Surrogate-model predictions

Q: What does estimated r²SCAN+rVV10 give for a cubic PmPo(100)/tetragonal Ni3P(110) stack?
A: The work of separation per unit area is 1.81 J m⁻².

Q: What does estimated r²SCAN+rVV10 give for a hexagonal AlB2(10-12)/tetragonal AgAlSe2(101) stack (remark: this method failed a lab check: work of separation)?
A: The work of separation per unit area is 1.3 J m⁻².

Task: estimate the estimated r²SCAN+rVV10 result for a film of AgMg(110) on Ta2O5(100) (remark: this method failed a lab check: a work of adhesion's change between two substrates).
Answer: interface separation energy 1.13 J m⁻²

Task: estimate the estimated r²SCAN+rVV10 result for Pm-3m TiRe(100) on C2/c BiVO4(010) (remark: this method failed a lab check: work of separation).
Answer: work of separation per unit area 2.46 J m⁻²

Task: estimate the estimated r²SCAN+rVV10 result for a cubic SrS(100)/orthorhombic FeSe2(101) stack.
Answer: work of separation per unit area 0.55 J m⁻²

Q: What does estimated r²SCAN+rVV10 give for a hexagonal Ru2B3(10-11)/cubic TlBr(110) stack (remark: this method failed a lab check: work of separation)?
A: The work of separation per unit area is 0.82 J m⁻².

Q: What does estimated r²SCAN+rVV10 give for Pm-3m Sc3InN(111) on P21/m TaSe3(10-1)?
A: The work of separation per unit area is 1.83 J m⁻².

Q: What does estimated r²SCAN+rVV10 give for a film of Al3Sc(111) on TiAl-terminated Ti3AlC(001) (remark: this method has passed no lab check, and failed one on pairs that react)?
A: The interface separation energy is 2.53 J m⁻².

Q: What does estimated r²SCAN+rVV10 give for a film of Sc(0001) on NaF(001) (remark: this method failed a lab check: a work of adhesion's change between two substrates)?
A: The interface separation energy is 0.55 J m⁻².

Task: estimate the estimated r²SCAN+rVV10 result for a Mn5Si3-type Y5Si3(10-10)/orthorhombic Ca2SnO4(010) stack (remark: this method failed a lab check: work of separation).
Answer: work of separation per unit area 3.66 J m⁻²

Task: estimate the estimated r²SCAN+rVV10 result for a tetragonal MoSi2(101)/tetragonal NbAs(101) stack.
Answer: work of separation per unit area 2.71 J m⁻²

Q: What does estimated r²SCAN+rVV10 give for a fcc Pb(100)/hexagonal Pt2Ge(10-11) stack?
A: The work of separation per unit area is 2.09 J m⁻².

Task: estimate the estimated r²SCAN+rVV10 result for a fcc Cu(110)/cubic Nb3Pt(100) stack.
Answer: work of separation per unit area 3.86 J m⁻²

Task: estimate the estimated r²SCAN+rVV10 result for a rhombohedral Zr3O(0001)/cubic Pd3Sn(100) stack.
Answer: work of separation per unit area 4.86 J m⁻²

Q: What does estimated r²SCAN+rVV10 give for Fm-3m Au(100) on Pm-3m Cu3Au(110)?
A: The work of separation per unit area is 2.98 J m⁻².

Task: estimate the estimated r²SCAN+rVV10 result for a γ′-Cu3Al(100)/rhombohedral Ti5Al2C3(0001) stack.
Answer: work of separation per unit area 4.03 J m⁻²